monoclinic As2TeS2 in C2/m / ML-DFT (r2SCAN) (remark: without LO-TO splitting) / highest optical phonon frequency at Γ 342 cm^-1
Mg2Ac2O5 in Pnma / ML-DFT (r2SCAN) (remark: without LO-TO splitting) / highest optical phonon frequency at Γ 667 cm^-1
orthorhombic La4O4SeS2 in Amm2 / ML-DFT (r2SCAN) (remark: without LO-TO splitting) / highest optical phonon frequency at Γ 498 cm^-1
monoclinic Sn3OF5 in C2/m / ML-r²SCAN+U (remark: without LO-TO splitting) / highest optical phonon frequency at Γ 616 cm^-1
orthorhombic SrAu2(SO4)4 in Fddd / ML-DFT (r2SCAN) (remark: without LO-TO splitting) / highest optical phonon frequency at Γ 1319 cm^-1
orthorhombic Sr2WO5 in Pca21 / ML-DFT (r2SCAN) (remark: without LO-TO splitting) / highest optical phonon frequency at Γ 885 cm^-1
Mg6IrPd2 in P-3m1 / ML-DFT (r2SCAN) (remark: without LO-TO splitting) / highest optical phonon frequency at Γ 308 cm^-1
monoclinic Li2CdZnGeO5 in P21 / ML-DFT (r2SCAN) (remark: without LO-TO splitting) / highest optical phonon frequency at Γ 744 cm^-1
tetragonal barium hexafluorozirconate in P-4m2 / ML-r²SCAN+rVV10 (remark: without LO-TO splitting) / highest optical phonon frequency at Γ 567 cm^-1
triclinic Ba2Cu(HTeO3)2(TeO3)2 in P-1 / ML-DFT (r2SCAN) (remark: without LO-TO splitting) / highest optical phonon frequency at Γ 3434 cm^-1
ZnNpO4 in P42/nbc / ML-DFT (r2SCAN) (remark: without LO-TO splitting) / highest optical phonon frequency at Γ 770 cm^-1
triclinic Mg3RhO6 in P-1 / ML-DFT (r2SCAN) (remark: without LO-TO splitting) / highest optical phonon frequency at Γ 720 cm^-1
tetragonal LiFe(HPO3)2 in I-42d / ML-r²SCAN+U+rVV10 (remark: without LO-TO splitting) / highest optical phonon frequency at Γ 2724 cm^-1
triclinic C12H22Ga2O2Se2 in P-1 / ML-r²SCAN+rVV10 (remark: without LO-TO splitting) / highest optical phonon frequency at Γ 3127 cm^-1
orthorhombic ordered MgSe0.75S0.25 in Pmn21 / ML-HSEsol (remark: without LO-TO splitting) / highest optical phonon frequency at Γ 344 cm^-1
TiZn2AsIrO9 in P2 / ML-DFT (r2SCAN) (remark: without LO-TO splitting) / highest optical phonon frequency at Γ 762 cm^-1
LaRhSi3 in Cmmm / ML-DFT (r2SCAN) (remark: without LO-TO splitting) / highest optical phonon frequency at Γ 390 cm^-1
rhombohedral Sn2MgCr4S8 in R-3m / ML-DFT (r2SCAN) (remark: without LO-TO splitting) / highest optical phonon frequency at Γ 350 cm^-1
monoclinic Be14TlAtS9O36 in Cm / ML-r²SCAN+rVV10 (remark: without LO-TO splitting) / highest optical phonon frequency at Γ 1302 cm^-1
triclinic LiGdBiHO6 in P-1 / ML-r²SCAN+U+rVV10 (remark: without LO-TO splitting) / highest optical phonon frequency at Γ 3144 cm^-1
GeBi3Sb9O20 in P1 / ML-DFT (r2SCAN) (remark: without LO-TO splitting) / highest optical phonon frequency at Γ 800 cm^-1
monoclinic Eu2Sc6Mo3Ru2O22 in P2 / ML-PBEsol+U (remark: without LO-TO splitting) / highest optical phonon frequency at Γ 746 cm^-1
monoclinic Ca2CrTaO6 in P21/m / ML-DFT (r2SCAN) (remark: without LO-TO splitting) / highest optical phonon frequency at Γ 842 cm^-1
tetragonal La6ZnGe in I4/mmm / ML-DFT (r2SCAN) (remark: without LO-TO splitting) / highest optical phonon frequency at Γ 138 cm^-1
Ba2Zn2ScF12 in P-1 / ML-DFT (r2SCAN) (remark: without LO-TO splitting) / highest optical phonon frequency at Γ 514 cm^-1
monoclinic AgCdAlS3 in Cm / ML-DFT (r2SCAN) (remark: without LO-TO splitting) / highest optical phonon frequency at Γ 459 cm^-1
K3Y2ScO6 in C2/m / ML-r²SCANh (remark: without LO-TO splitting) / highest optical phonon frequency at Γ 540 cm^-1
orthorhombic RbHgCl3 in Pnma / ML-r²SCAN+rVV10 (remark: without LO-TO splitting) / highest optical phonon frequency at Γ 292 cm^-1
hexagonal lithium bromide in P63mc / ML-DFT (r2SCAN) (remark: without LO-TO splitting) / highest optical phonon frequency at Γ 335 cm^-1
tetragonal barium manganese arsenide in I4/mmm / ML-DFT (r2SCAN) (remark: without LO-TO splitting) / highest optical phonon frequency at Γ 237 cm^-1
CaC2N2H10 in C2 / ML-r²SCAN+rVV10 (remark: without LO-TO splitting) / highest optical phonon frequency at Γ 3548 cm^-1
tetragonal LaIr2Ge2 in P4/nmm / ML-DFT (r2SCAN) (remark: without LO-TO splitting) / highest optical phonon frequency at Γ 251 cm^-1